| crystal | space group | system | functional | result |
|---|---|---|---|---|
| Na2Sr2BaHgAs2S2 | Cc | neutral S vacancy | ML-r²SCAN | total magnetic moment difference (cell with one vacancy minus perfect cell) 0.000 μ_B |
| CoZnO$_{2}$ | P$\bar{4}$m2 | - | ML-r²SCAN+rVV10 | widest gap in the phonon density of states 77 cm⁻¹ |